Approximate values: calculated results with some random noise added.

Approximate hybrid DFT (HSE06) transition level below conduction band (-1/-2) for Si_As–Si_As in cubic boron arsenide (#216): 1.8 eV.
Evaluating the binding energy (positive if they attract) (between neutral defects) for Hf on Ga's site next to Hf on Ga's site in β-Ga2O3 (C2/m) with approximate hybrid DFT (HSE06) gives about -0.35 eV.
The short answer is that the approximate HSE06 + SOC hole barrier from the first layer into the second for Ge0.40625Si0.59375/Sn0.03125Si0.96875, pseudomorphic on Ge(001) is about 0.26 eV.
The table lists the approximate r2SCAN+rVV10 with HSE06 band edges conduction offset (film less substrate) for CdZnTe2(112) [zincblende (110)] deposited on ZrS3(001) as about 0.62 eV.
Approximate DFT (r2SCAN) puts the migration barrier (in all three dimensions) for interstitial Sn diffusion in cubic CaF2 (calcium fluoride) (#225, fluorite-type, doubly positive) (remark: r2SCAN's barrier changed by -0.37 eV from the smaller supercell to the larger, so it may not be converged in the cell's size) at 2.26 eV.
For the migration barrier (in all three dimensions) for the Al–vacancy pair moving on the Co sublattice in cubic CoSi2 (cobalt disilicide) (#225, fluorite-type), the approximate DFT (r2SCAN) value is 3.1 eV.
The predicted activation energy of diffusion for the Ni–vacancy pair moving on the Ta sublattice in cubic Ta (tantalum) (#229, bcc), using approximate DFT (r2SCAN), is 4.1 eV.
The approximate hybrid DFT (HSE06) result for the partition energy (inside Si0.75Ge0.25 less inside Si) of Al in place of Ge or Si at the interface of Si0.75Ge0.25 on Si(001) (1.69×10¹⁴ per cm²) (remark: the alloy is an ordered stand-in) is -0.26 eV.
[approximate r2SCAN+rVV10 with HSE06 band edges] The hole barrier from the lower sheet into the upper for a W0.25Mo0.75Se2/WSSe heterobilayer (remark: this method failed a lab check: barrier for holes) is about 0.1 eV.
